A fitted model's guesses for known or invented materials (not simulated directly):

Calculations on NaCuSe₂O₈ [P-1] (at 300 K) with ML-r²SCAN yield a κL along c of 1.28 W/m·K.

With ML-r²SCAN, we obtain for Ba2GeAs2Ir2Pt2O19 [R3m] (at 300 K) a κL along c of 2.76 W/m·K.

With ML-r2SCAN+rVV10, we obtain for RhGeSe₃ [R-3] (at 300 K) a κL along c of 1.60 W/m·K.

Calculations on Ni2Ge3O8 [C2/m] (at 300 K) with ML-r²SCAN yield a κL along c of 24.2 W/m·K.

With ML-r²SCAN, we obtain for C₆H₆MnN₄S₂ [P2₁/c] (at 300 K) a κL along c of 1.27 W/m·K.

With ML-r²SCAN, we obtain for Tb₂PbS₅ (terbium lead sulfide) [Pbam] (at 300 K) a κL along c of 3.39 W/m·K.

With ML-r²SCAN, we obtain for Mg₂BO₃F [Pnma] (at 300 K) a κL along c of 8.6 W/m·K.

With ML-r2SCAN+rVV10, we obtain for MgAlSbTe [R3m] (at 300 K) a κL along c of 13.2 W/m·K.

With ML-r2SCAN+rVV10, we obtain for BaCa2Bi2 [P-3m1] (at 300 K) a κL along c of 3.14 W/m·K.

With ML-r²SCAN, we obtain for SrMg₂PdO₅ (strontium magnesium palladium oxide) [P4/mbm] (at 300 K) a κL along c of 5.2 W/m·K.

With ML-r²SCAN, we obtain for MgTa₂O₆ (magnesium tantalum oxide) [P321] (at 300 K) a κL along c of 8.8 W/m·K.

With ML-r2SCAN+rVV10, we obtain for Sr2SiS4 [Pnma] (at 300 K) a κL along c of 2.00 W/m·K.

Calculations on the Sr-Mg-Al-Bi compound Sr₅MgAlBi₅ [Cmc2₁] (at 300 K) with ML-r²SCAN yield a κL along c of 1.06 W/m·K.

With ML-r2SCAN+rVV10, we obtain for MgCdSe2 [Pmn21] (at 300 K) a κL along c of 5.1 W/m·K.

With ML-r²SCAN, we obtain for Ba₃Sc₂WO₉ (barium scandium tungsten oxide) [P-3m1] (at 300 K) a κL along c of 5.0 W/m·K.

With ML-r2SCAN+rVV10, we obtain for KGdSe₂ (potassium gadolinium selenide) [R-3m] (at 300 K) a κL along c of 2.33 W/m·K.